crystalline Mg3Ru on amorphous HfSiO4 with 4.5 O/nm² between them by ML-r2SCAN meta-GGA (remark: a learned potential made the glass) → work of adhesion Wad for rigid separation 2.41 J/m²
PdBi2Se4 [P21/c] by ML-r2SCAN+rVV10 → ΔEf -0.36 eV atom⁻¹
CHf3Tl(110) surface [Pm-3m, no. 221] by ML-r2SCAN+rVV10 → work function 3.49 eV
amorphous Ta70Ba30 oxide by ML-r2SCAN with HSE06's shift (remark: a learned potential made the glass; this method failed a lab check) → predicted Tauc bandgap Eg 4.95 eV
a-B24.5Si15.7Ba6O12.9N40.9 by ML-r2SCAN with HSE06's shift (remark: a learned potential made the glass; this method failed a lab check) → predicted Tauc bandgap Eg 4.20 eV
CuSe4VZr [P4122, no. 91] by ML-r2SCAN meta-GGA → modulus of elasticity in shear 30.5 GPa
Cd2HfO4 [C2/m], (010) surface by ML-r2SCAN+U+rVV10 → VBM depth below vacuum 6.15 eV
Ag2CdS4Si [Pmn21, no. 31], silver-site vacancy (V_{Ag}) by ML-r2SCAN with HSE06 band edges (remark: further charges may be stable) → (0/−) CTL above the VBM 0.13 eV
BaSi(AsO4)2 [R-3] by ML-r2SCAN+U → effective mass of electrons 0.50 m₀
Ga2STe2 [Cc, no. 9], temperature: 300 by ML-r2SCAN+rVV10 → directionally averaged lattice thermal conductivity κl at 300 K for a monoisotopic composition (Peierls–Boltzmann equation, r2SCAN) 3.4 W/mK
Pt(110) contact to 1L-PbI2 by ML-r2SCAN+rVV10 with HSE06 band edges (remark: this method failed a lab check) → Schottky barrier height for electrons 0.70 eV
W(110)/LiAlO2(100) by ML-r2SCAN+rVV10 (remark: this method failed a lab check) → reversible work per unit area to separate the interface into two free surfaces 0.98 J/m²
MgMnPdAu [F-43m] by ML-r2SCAN, from the Fermi surface → mean plasma frequency 7.13 eV
β-Al1.25Ga0.75O3/β-Al0.5In0.25Ga1.25O3 on β-Ga2O3(001) by an ML model of a dielectric-dependent hybrid+SOC (remark: this method failed a lab check) → band offset CBM(second layer) − CBM(first layer) -0.91 eV
H12O4S10 [P-1, no. 2] by ML-r2SCAN+rVV10 → effective mass of electrons 2.54 m₀
a-Si-W-Ga (14 at.% W and 13 at.% Ga, balance Si) by ML-r2SCAN meta-GGA (remark: a learned potential made the glass) → energy of formation ΔEf 0.27 eV atom⁻¹
amorphous SiO2/HfO2 with a dipole layer of Sb oxide (10.9×10¹⁴ cations/cm²) by ML-r2SCAN meta-GGA (remark: a learned potential made the glass; this method failed a lab check; the HfO2 is largely crystalline) → threshold voltage shift ΔVth -0.272 V
NNbTi3 [Pm-3m, no. 221] by ML-r2SCAN meta-GGA → compression modulus 181 GPa
GdIn2Sr(221) surface [Cmcm, no. 63] by ML-r2SCAN meta-GGA → work function 3.27 eV
amorphous titanium silicon tantalum oxide (Ti0.63Si0.28Ta0.09O2.045) by ML-r2SCAN+rVV10 (remark: a learned potential made the glass) → mass per unit volume 3.76 g/cc
Pr3Gd3Ta2O14 [Cmcm] by ML-r2SCAN+rVV10 → compression modulus 168 GPa
Zn(0001) contact to 1L-SnS by ML-r2SCAN+rVV10 → work of adhesion W_adh for rigid separation 0.54 J/m²
AgLi5Ta2Te8 [P-42m, no. 111] by ML-r2SCAN, without spin-orbit coupling, averaged at 300 K, over all directions → mean hole effective mass mh* 1.22 m₀
CdCl2 [R-3m] by ML-r2SCAN+U+rVV10 and HSE06 → ε∞ 3.22